Within ML-r2SCAN+rVV10 with HSE06 band edges, a film of AlTi4N3(0001) on SrS(100) (remark: this method failed a lab check) is found to have an electron barrier of 0.05 eV.
Within ML-r2SCAN+rVV10 with HSE06 band edges, a film of LiZn(100) on GaSb(110), fit 2 (remark: this method failed a lab check) is found to have an electron barrier of 0.49 eV.
Within ML-r2SCAN+rVV10 with HSE06 band edges, a film of SrTl(100) on MoO3(100) (remark: this method failed a lab check) is found to have an electron barrier of 0.13 eV.
Within ML-r2SCAN+rVV10 with HSE06 band edges, a film of TaNi2(001) on CdTe(110) (remark: this method failed a lab check) is found to have an electron barrier of -0.03 eV.
Within ML-r2SCAN+rVV10 with HSE06 band edges, a film of TaNi2(110) on Ca2SnO4(010) (remark: this method failed a lab check) is found to have an electron barrier of 0.94 eV.
Within ML-r2SCAN+rVV10 with HSE06 band edges, a film of AlB2(10-12) on PbSe(100) (remark: this method failed a lab check) is found to have an electron barrier of -0.23 eV.
Within ML-r2SCAN+rVV10 with HSE06 band edges, a film of Fe(100) on Cu2HgGeS4(001) (remark: this method failed a lab check) is found to have an electron barrier of 0.54 eV.
Fm-3m TiN(100) on F-43m ScPdSb(110) was studied in ML-r2SCAN+rVV10 with HSE06 band edges (remark: this method failed a lab check), where its electron barrier equals 0.53 eV.
a film of Zr5Ge3(10-10) on monoclinic HfZrO4(001) [ferroelectric hafnia (100)] was studied in ML-r2SCAN+rVV10 with HSE06 band edges (remark: this method failed a lab check), where its electron barrier equals 1.22 eV.
R-3m HgIn(10-14) on I4/mmm Sr4Sb2O(101) was studied in ML-r2SCAN+rVV10 with HSE06 band edges (remark: this method failed a lab check), where its electron barrier equals 0.64 eV.
a film of Ta4AlC3(0001) on AlGaAs2(001) [zincblende (100)] was studied in ML-r2SCAN+rVV10 with HSE06 band edges (remark: this method failed a lab check), where its electron barrier equals 0.88 eV.
a film of Mo2C(101) on SiO2(101) [P41212] was studied in ML-r2SCAN+rVV10 with HSE06 band edges (remark: this method failed a lab check), where its electron barrier equals 2.93 eV.
P6/mmm NbAu2(10-10) on I-42d ZnSiAs2(101) was studied in ML-r2SCAN+rVV10 with HSE06 band edges (remark: this method failed a lab check), where its electron barrier equals 1.13 eV.
Within ML-r2SCAN+rVV10 with HSE06 band edges, a film of HoTl(111) on AlGaN2(010) [wurtzite (10-10)], fit 3 (remark: this method failed a lab check; 4f levels left out) is found to have an electron barrier of 1.86 eV.
Im-3m Cr(100) on P-3m1 Ge2Sb2Te5(0001) was studied in ML-r2SCAN+rVV10 with HSE06 band edges (remark: this method failed a lab check), where its electron barrier equals 0.04 eV.
Within ML-r2SCAN+rVV10 with HSE06 band edges, Fm-3m Pt(111) on R-3m Ba3P2O8(0001) (remark: this method failed a lab check) is found to have an electron barrier of 5.46 eV.
a film of Be(10-11) on Bi2Te2Se(0001), fit 2 was studied in ML-r2SCAN+rVV10 with HSE06 band edges (remark: this method failed a lab check), where its electron barrier equals -0.63 eV.
a film of Fe(110) on Ca3Ti2O7(100) was studied in ML-r2SCAN+rVV10 with HSE06 band edges (remark: this method failed a lab check), where its electron barrier equals 0.35 eV.
a film of Ta5Si3(110) on Te(10-10) was studied in ML-r2SCAN+rVV10 with HSE06 band edges (remark: this method failed a lab check), where its electron barrier equals 0.39 eV.
Within ML-r2SCAN+rVV10 with HSE06 band edges, a film of Ru(10-10) on Na3AgO2(110) (remark: this method failed a lab check) is found to have an electron barrier of 0.81 eV.
a film of TmMg(100) on CaNb2O6(010) was studied in ML-r2SCAN+rVV10 with HSE06 band edges (remark: this method failed a lab check; 4f levels left out), where its electron barrier equals 0.71 eV.
a film of Pd3B(010) on ScNiBi(100) was studied in ML-r2SCAN+rVV10 with HSE06 band edges (remark: this method failed a lab check), where its electron barrier equals 0.28 eV.
Within ML-r2SCAN+rVV10 with HSE06 band edges, a film of Pt(100) on CaO(100) (remark: this method failed a lab check) is found to have an electron barrier of 2.88 eV.
Within ML-r2SCAN+rVV10 with HSE06 band edges, a film of PtTe(0001) on Cs2P3(001) (remark: this method failed a lab check) is found to have an electron barrier of 1.35 eV.
a film of LaZn(110) on BiAlO3(11-20) was studied in ML-r2SCAN+rVV10 with HSE06 band edges (remark: this method failed a lab check), where its electron barrier equals 0.53 eV.
Within ML-r2SCAN+rVV10 with HSE06 band edges, a film of NbGe2(10-10) on CaTiO3(100) (remark: this method failed a lab check) is found to have an electron barrier of 0.21 eV.
a film of Ta2C(0001) on InP(110) was studied in ML-r2SCAN+rVV10 with HSE06 band edges (remark: this method failed a lab check), where its electron barrier equals 0.19 eV.
Within ML-r2SCAN+rVV10 with HSE06 band edges, a film of Pd2B(010) on SnO(001) (remark: this method failed a lab check) is found to have an electron barrier of -0.21 eV.
Within ML-r2SCAN+rVV10 with HSE06 band edges, a film of Zn(0001) on Cs2S3(110) (remark: this method failed a lab check) is found to have an electron barrier of 1.40 eV.
Within ML-r2SCAN+rVV10 with HSE06 band edges, a film of Au(111) on TlAsS2(001) (remark: this method failed a lab check) is found to have an electron barrier of 0.91 eV.
a film of Ta2AlC(0001) on NdBO3(011) was studied in ML-r2SCAN+rVV10 with HSE06 band edges (remark: this method failed a lab check; 4f levels left out), where its electron barrier equals 2.32 eV.
a film of Mo5Si3(101) on Te3SeO8(001) was studied in ML-r2SCAN+rVV10 with HSE06 band edges (remark: this method failed a lab check), where its electron barrier equals 1.67 eV.